Every entry in this file is a machine-learned estimate of what the listed functional would return, not a calculated or measured result. Some random noise has been added.

Estimated defect-defect binding energy for the 1NN complex of W on the Ga sublattice with one Y atom in place of a host Ga atom in GaAs (remark: all defects neutral) (ML-estimated HSE06): 0.5 eV.
Within ML-estimated HSE06, the neutral-pair binding energy for monoclinic HfO2 containing interstitial Fe and an extra B atom between lattice sites as nearest neighbours comes to about 0.8 eV.
Using ML-estimated HSE06, we find that the defect-pair binding energy (all species neutral, positive for attraction) for a complex of the Li_Al substitutional defect and an extra Ti atom between lattice sites at nearest-neighbour separation in α-Al2O3 is 10.2 eV.
ML-estimated HSE06 puts the pair binding energy for the 1NN complex of As occupying one S site with a vacancy left by a missing S atom in bulk 2H-MoS2 (remark: all defects neutral) at about 0.9 eV.
For P occupying one O site next to Sn occupying one Ti site in TiO2 (I41/amd), ML-estimated HSE06 gives the binding energy (neutral pair relative to its separate neutral parts, positive if bound) as 0.1 eV.
With exchange and correlation described by ML-estimated HSE06, the defect-pair binding energy (all species neutral, positive for attraction) for the Sc-on-Ga substitution next to the Br_N substitutional defect in GaN (P63mc) is 1.15 eV.
In ML-estimated HSE06, the binding energy (drop in energy from two distant neutral defects to one neutral pair) associated with a complex of Mg occupying one Al site and substitutional Ta on the Al site at nearest-neighbour separation in AlAs (F-43m) is 2.2 eV.
Note that the ML-estimated HSE06 binding energy (drop in energy from two distant neutral defects to one neutral pair) for substitutional Bi on the O site directly beside Au substituting for Y in bixbyite Y2O3 is 3.4 eV.
